Machine-learning estimates for possibly hypothetical materials (not first-principles results):

ML-r2SCAN run on CsKNaH3 [P21/m] finished: estimated least direct gap = 3.32 eV
ML-HSE06 run on NaKZrO3 [C2/c] finished: estimated least direct gap = 5.48 eV
ML-HSE06 run on AgYS2 [R-3m] finished: estimated least direct gap = 3.56 eV
ML-HSE06 run on Sr2CaCdI4O4 [P-3m1] finished: estimated least direct gap = 2.01 eV
ML-r2SCAN+U run on Ba2Sr2Ni8SV7O32 [P1] finished: estimated least direct gap = 0.51 eV
ML-r2SCAN+rVV10 run on Cs2KAlCl6 [Fm-3m] finished: estimated least direct gap = 5.48 eV
ML-r2SCAN+U run on Co2UO5 [Pnnm] finished: estimated least direct gap = 1.66 eV
ML-HSE06 run on Sc4Al4Ga2Ag6Se15 [P-1] finished: estimated least direct gap = 1.90 eV
ML-r2SCAN run on Ca3N2 [R-3c] finished: estimated least direct gap = 1.30 eV
ML-HSE06 run on Rb2GeAl4O9 [P21] finished: estimated least direct gap = 5.78 eV
ML-HSE06 run on Cs2TlHf2F7 [I4/mmm] finished: estimated least direct gap = 2.54 eV
ML-r2SCAN+U run on manganese metavanadate [P42/mnm] finished: estimated least direct gap = 0.43 eV
ML-r2SCAN+rVV10 run on Tm2CoBr3O12 [C2] (remark: 4f levels left out) finished: estimated least direct gap = 1.39 eV
ML-r2SCAN+rVV10 run on Pb2BiBr2F5 [P4/nmm] finished: estimated least direct gap = 3.45 eV
ML-HSE06 run on Li2CrO3 [Cmc21] finished: estimated least direct gap = 3.32 eV
ML-GW (G₀W₀@r2SCAN) run on SrIn4O8 [P-1] finished: estimated least direct gap = 3.67 eV